Approximate values from a learned model

amorphous Te0.76Sn0.24
functional: ML-r2SCAN with HSE06's shift
remark: a learned potential made the glass; this method failed a lab check
predicted E_Tauc: 0.29 eV

amorphous Hf0.49Y0.27Si0.24O1.86
functional: ML-r2SCAN with HSE06's shift
remark: a learned potential made the glass; this method failed a lab check
predicted E_Tauc: 5.76 eV

amorphous Hf35Ta30W21Ti14 oxide
functional: ML-r2SCAN with HSE06's shift
remark: a learned potential made the glass; this method failed a lab check
predicted E_Tauc: 4.20 eV

amorphous Ni89B11 oxynitride with 59% N
functional: ML-r2SCAN with HSE06's shift
remark: a learned potential made the glass; this method failed a lab check
predicted E_Tauc: 2.77 eV